Estimated by a model fitted to DFT

Pnma PtGe(101) on Pm-3m MgAg(100); surrogate r²SCAN+rVV10; W_sep 2.6 J/m^2
orthorhombic AgCuS (110) covered by monoclinic Pt5Se4 (001); surrogate r²SCAN+rVV10 (remark: this method failed a lab check: work of separation); W_sep 0.76 J/m^2
tetragonal Pb2ZrTiO6 (110) [perovskite (100)] covered by cubic GeTe (100); surrogate r²SCAN+rVV10; W_sep 0.66 J/m^2
half-Heusler NdPdBi (110) covered by rhombohedral LiPb (11-20); surrogate r²SCAN+rVV10 (remark: this method failed a lab check: work of separation); W_sep 1.29 J/m^2
half-Heusler YNiSb (100) covered by hexagonal MgB2 (10-11); surrogate r²SCAN+rVV10 (remark: this method failed a lab check: work of separation); W_sep 2.08 J/m^2
Fm-3m Cu(111) on Fm-3m PtSn2(111); surrogate r²SCAN+rVV10; W_sep 1.88 J/m^2
Pm-3m ScF3(100) on P4/nmm SrHBr(001); surrogate r²SCAN+rVV10; W_sep 0.43 J/m^2
orthorhombic Ca2Sn (001) covered by hexagonal Ni3N (11-21); surrogate r²SCAN+rVV10 (remark: this method failed a lab check: work of separation); W_sep 2.25 J/m^2
Fm-3m Th(111) on P63/mmc Na3As(0001); surrogate r²SCAN+rVV10 (remark: this method failed a lab check: work of separation); W_sep 0.59 J/m^2
cubic HfC (100) covered by tetragonal MoSi2 (001); surrogate r²SCAN+rVV10; W_sep 4.07 J/m^2
tetragonal YB4 (001) covered by tetragonal W5Si3 (100); surrogate r²SCAN+rVV10; W_sep 3.44 J/m^2
cubic Ag2O (110) covered by L12 Ni3Si (100); surrogate r²SCAN+rVV10 (remark: this method failed a lab check: work of separation); W_sep 2.97 J/m^2
cubic Si (100) covered by orthorhombic ZrSi (010); surrogate r²SCAN+rVV10 (remark: this method failed a lab check: work of separation); W_sep 3.32 J/m^2
R-3m KErS2(10-14) on Pm-3m CsPbCl3(110); surrogate r²SCAN+rVV10; W_sep 0.36 J/m^2
spinel Co3O4 (110) covered by cubic MgAl2O4 (110); surrogate r²SCAN+rVV10; W_sep 3.18 J/m^2
Fe (110)/ZrN (001) interface; surrogate r²SCAN+rVV10 (remark: this method has passed no lab check, and failed one on pairs that react); W_sep 2.89 J/m^2
cubic Si (100) covered by cubic CoSi2 (110); surrogate r²SCAN+rVV10 (remark: this method failed a lab check: work of separation); W_sep 2.48 J/m^2
La (001)/RuSi (110) interface; surrogate r²SCAN+rVV10 (remark: this method has passed no lab check, and failed one on pairs that react); W_sep 2.54 J/m^2
layered antiperovskite Na4OI2 (001) covered by fcc Rh (111); surrogate r²SCAN+rVV10 (remark: this method failed a lab check: work of separation); W_sep 0.71 J/m^2
Ni (001)/V2C (110) interface; surrogate r²SCAN+rVV10 (remark: this method has passed no lab check, and failed one on pairs that react); W_sep 4.58 J/m^2
hexagonal Pt2Si3 (10-10) covered by D03 Fe3Al (100); surrogate r²SCAN+rVV10; W_sep 3.59 J/m^2
cubic Ca (111) covered by antiperovskite Ti3AlN (100); surrogate r²SCAN+rVV10; W_sep 1.57 J/m^2
hexagonal GaN (10-10) covered by cubic CoSi (100); surrogate r²SCAN+rVV10 (remark: this method failed a lab check: work of separation); W_sep 2.07 J/m^2
zircon-type HfSiO4 (101) covered by orthorhombic ScGe2 (010); surrogate r²SCAN+rVV10 (remark: this method failed a lab check: work of separation); W_sep 1.51 J/m^2
β-Ta2N (10-10) covered by hexagonal HfB2 (0001); surrogate r²SCAN+rVV10; W_sep 4.53 J/m^2
Cmcm HfGe2(001) on P63/mmc Zr2N2S(0001); surrogate r²SCAN+rVV10 (remark: this method failed a lab check: work of separation); W_sep 1.57 J/m^2
cubic Fe3O4 (100) covered by tetragonal ZrS (001); surrogate r²SCAN+rVV10; W_sep 1.04 J/m^2
orthorhombic PdF4 (100) covered by tetragonal NbPd3 (001); surrogate r²SCAN+rVV10 (remark: this method failed a lab check: work of separation); W_sep 4.66 J/m^2
P4/mmm TaRu(111) on P63/mmc AlTi4N3(0001); surrogate r²SCAN+rVV10; W_sep 4.99 J/m^2
tetragonal Mo3B2 (201) covered by cubic FeRh (110); surrogate r²SCAN+rVV10; W_sep 4.71 J/m^2
α-Li3N (10-10) covered by rocksaline MgMoN2 (10-12); surrogate r²SCAN+rVV10; W_sep 0.92 J/m^2
orthorhombic BaTiO3 (010) covered by tetragonal SrAu2O4 (110); surrogate r²SCAN+rVV10; W_sep 1.46 J/m^2